A fitted model's guesses for known or invented materials:

ML-r2SCAN+rVV10 with HSE06 band edges gives LaAlO3(01-12) [R-3c] deposited on GeSb2Te4(0001) [R-3m] a valence offset (film less substrate) of -1.97 eV.
ML-r2SCAN+rVV10 with HSE06 band edges predicts that Pmn21 Cu2CdSiSe4(110) on I-42d CuGaS2(101) has a valence offset (film less substrate) of 0.12 eV.